Properties predicted by machine learning for possibly hypothetical materials (not calculations).

With ML-r2SCAN+rVV10, we obtain for the (100) surface of Cs2ReN3 [Cmcm] an ionization potential of 2.2 eV.
With ML-HSE06 with spin–orbit coupling, we obtain for the interface of Zn<sub>0.8125</sub>Cd<sub>0.1875</sub>S<sub>0.0625</sub>Se<sub>0.9375</sub> with Al<sub>0.25</sub>Ga<sub>0.75</sub>As<sub>0.625</sub>P<sub>0.375</sub> on a (001) InP substrate (remark: this method failed a lab check) a hole barrier from the first layer into the second of -0.7 eV.
With an ML model of the study of adsorption in HSE06 (starting from r2SCAN's structures), we obtain for the Nb<sub>3</sub>Tc (110) surface [P4/mmm] an adsorption energy of O by HSE06 of -2.3 eV.
Calculations on ZrPd<sub>3</sub> [R-3m] with ML-r²SCAN (remark: without LO-TO splitting) yield a highest zone-center phonon frequency of 213 cm⁻¹.
With ML-r²SCAN, we obtain for Sr<sub>4</sub>Al<sub>6</sub>CrO<sub>16</sub> [I-4m2] a hole mass of 4 m_e.
Calculations on In0.875Al0.125P/GaAs on InP(001) with ML-HSE06 with spin–orbit coupling (remark: this method failed a lab check) yield a hole barrier from the first layer into the second of -0.6 eV.
With ML-r2SCAN+rVV10, we obtain for AlPtTe [P2<sub>1</sub>3] a bulk modulus of 116 GPa.
Calculations on Y5SiTe4 [I4/m] with ML-r²SCAN yield a plasma energy in r2SCAN of 3.9 eV.